Machine-learning estimates for known or invented materials (not simulated directly)

orthorhombic SrLa3NO8 (space group Pca2_1, No. 29); ML-r2SCAN, over all directions; CBM effective mass: 6.0 m₀
trigonal LaPtTaO6 (space group P312, No. 149); ML-r²SCAN; CBM effective mass: 2.61 m₀